Machine-learning estimates, not calculations

1. Re(0001) [P63/mmc] on top of ZnSe(111)A [F-43m]: ML-r²SCAN+rVV10 (remark: this method failed a lab check: work of separation) work of separation 1.44 J/m²
2. Cu(100) [Fm-3m] on top of BaAg5(10-10) [P6/mmm]: ML-r²SCAN+rVV10 work of separation 2.35 J/m²
3. BaNb7O9(001) [P4/mmm] on top of Co(10-10) [P63/mmc]: ML-r²SCAN+rVV10 work of separation 2.09 J/m²
4. KZnF3(100) [Pm-3m] on top of PbF2(110) [Fm-3m]: ML-r²SCAN+rVV10 work of separation 0.84 J/m²
5. MnF2(110) [P42/mnm] on top of SrS(100) [Fm-3m]: ML-r²SCAN+rVV10 work of separation 0.71 J/m²
6. Pt2Ge(10-10) [P-62m] on top of Pt(100) [Fm-3m]: ML-r²SCAN+rVV10 work of separation 3.92 J/m²
7. Ni3Ge(110) [Pm-3m] on top of C(110) [Fd-3m]: ML-r²SCAN+rVV10 (remark: this method failed a lab check: work of separation) work of separation 5.09 J/m²
8. PtIn2(110) [Fm-3m] on top of CaPtO3(110) [Cmcm]: ML-r²SCAN+rVV10 (remark: this method failed a lab check: work of separation) work of separation 2.36 J/m²
9. YbSi2(10-11) [P6/mmm] on top of Al(100) [Fm-3m]: ML-r²SCAN+rVV10 work of separation 1.5 J/m²
10. Pnma PtGe(001) on P4/nmm PbClF(001): ML-r²SCAN+rVV10 (remark: this method failed a lab check: work of separation) work of separation 0.34 J/m²
11. Ni2Si(001) [Pnma] on top of Re(0001) [P63/mmc]: ML-r²SCAN+rVV10 work of separation 4.69 J/m²
12. Fm-3m Al(110) on Imm2 Cu2GeTe3(010): ML-r²SCAN+rVV10 work of separation 0.92 J/m²